Predictions of a model fitted to DFT for known or invented materials (not calculations):

We ran ML-evGW0 on Al1 Br5 F4 Ge3 [P-3m1, no. 164] and found that its predicted energy band gap is 5.03 eV.